Within ML-DD-RSH-CAM, a missing boron atom in BaBe2(BO3)F3 (P63, no. 173) (remark: further charges may be stable) is found to have a (0/-) CTL above the VBM of 4.83 eV.
Phosphorus-site silicon in CuIn2PS2 (I-4m2, no. 119) was studied in ML-r²SCAN with HSE06 band edges (remark: further charges may be stable), where its (0/-) CTL above the VBM equals 0.14 eV.
Within ML-DD-RSH-CAM, a missing sulfur atom in Ag2GeSe2S (Cmc21, no. 36) (remark: further charges may be stable) is found to have a (0/-) CTL above the VBM of 0.97 eV.
Within ML-HSE, tellurium-site nitrogen in MgCdTe2 (P-3m1, no. 164) (remark: further charges may be stable) is found to have a (0/-) CTL above the VBM of 0.07 eV.
Ga on P's site in BP (P63mc) was studied in ML-r²SCAN with HSE06 band edges (remark: further charges may be stable), where its (0/-) CTL above the VBM equals 0.41 eV.
Within ML-r²SCAN with HSE06 band edges, In on Ge's site in Ge7Si9 (Pm) (remark: further charges may be stable) is found to have a (0/-) CTL above the VBM of 0.00 eV.
A missing strontium atom in SrCaB2O5 (P21/c, no. 14) was studied in ML-HSE (remark: further charges may be stable), where its (0/-) CTL above the VBM equals 1.03 eV.
Within ML-r²SCAN with HSE06 band edges, barium-site potassium in BaO (P63/mmc, no. 194) (remark: further charges may be stable) is found to have a (0/-) CTL above the VBM of 0.45 eV.
Within ML-r²SCAN with HSE06 band edges, zirconium-site aluminum in ZrF4 (P21/c, no. 14) (remark: further charges may be stable) is found to have a (0/-) CTL above the VBM of 2.76 eV.
Nitrogen-site iridium in Li8N2Se (I41md, no. 109) was studied in ML-r²SCAN with HSE06 band edges (remark: further charges may be stable), where its (0/-) CTL above the VBM equals 2.36 eV.
Within ML-r²SCAN with HSE06 band edges, an oxygen-on-fluorine antisite in BaAl(LaO3)F2 (P-62c, no. 190) (remark: further charges may be stable) is found to have a (0/-) CTL above the VBM of 1.53 eV.
Within ML-r²SCAN with HSE06 band edges, oxygen-site chlorine in Li2O2 (P63/mmc, no. 194) (remark: further charges may be stable) is found to have a (0/-) CTL above the VBM of 2.00 eV.